{"formula": "Ir2NiMn", "sg": "Cmmm", "xc": "ML-DFT-r2SCAN", "plasma frequency [eV]": 5.22}
{"formula": "I-43d Th3P4(110) on Pmc21 InGaN2(100) [wurtzite (11-20)]", "xc": "ML-r²SCAN+rVV10 with HSE06 band edges", "valence band offset Ev(Th3P4) − Ev(InGaN2) [eV]": 1.07}